{"formula": "K3Mn2O4", "sg": "P21/m", "xc": "ML-r²SCAN+U", "hydrostatic bulk modulus [GPa]": 51}
{"formula": "C14H14Cl2NiSe5S2", "sg": "P-1", "xc": "ML-r²SCAN+rVV10", "hydrostatic bulk modulus [GPa]": 12}
{"formula": "V2WTl", "sg": "R-3m", "xc": "ML-DFT (r2SCAN)", "hydrostatic bulk modulus [GPa]": 125}
{"formula": "HfZrSi2", "sg": "P42nm", "xc": "ML-DFT (r2SCAN)", "hydrostatic bulk modulus [GPa]": 148}
{"formula": "LaPdCuZn", "sg": "C2/c", "xc": "ML-DFT (r2SCAN)", "hydrostatic bulk modulus [GPa]": 81}
{"formula": "La21Mg3ZnCu7", "sg": "I4/mmm", "xc": "ML-DFT (r2SCAN)", "hydrostatic bulk modulus [GPa]": 34}
{"formula": "CrHfSe", "sg": "P4/nmm", "xc": "ML-DFT (r2SCAN)", "hydrostatic bulk modulus [GPa]": 54}
{"formula": "Pr3Re2O9", "sg": "P-1", "xc": "ML-r²SCAN+U", "hydrostatic bulk modulus [GPa]": 142}